Estimates, from a fitted model

# ML-estimated Debye temperature [K]; ML-estimated thermal conductivity λ [W/(cm K)]
LaNi2P1.1Ge0.9 | 377 0.169
W3P7 | 549 0.171
orthorhombic Dy3B6Os8 (No. 69) | 328 0.116
WNi2Rb | 185 0.173
Bi6V6BeBa3As2 | 189 0.0160
Pt13Nd3B2 | 261 0.258
MnNbIn | 328 0.080
Sn0.96Pt0.04 | 201 0.257